# Neural-network predictions

With ML-r²SCAN+rVV10, we obtain for Ba8As5At in I-4 a hole mass of 0.91 m_e.
With ML-r2SCAN, we obtain for InScCdS4 in Imma a hole mass of 0.96 m_e.
Calculations on In2LaBr5 in Pnma with ML-r2SCAN yield a hole mass of 1.41 m_e.
With ML-r²SCAN+rVV10, averaged at 300 K, we obtain for Tb4Gd2BeZn2O12 in P1 a mean hole mass of 2.27 mₑ.
With ML-r²SCAN+U, we obtain for NiTaO4 in P63 a hole mass of 2.96 m_e.
Calculations on sodium tetrathioarsenate in I-43m with ML-r²SCAN+rVV10 yield a hole mass of 1.38 m_e.
Calculations on AgGa(CO3)2 in R-3 with ML-r2SCAN yield a hole mass of 6.9 m_e.
Calculations on Bi2GeO5 in Cm with ML-r2SCAN yield a hole mass of 1.86 m_e.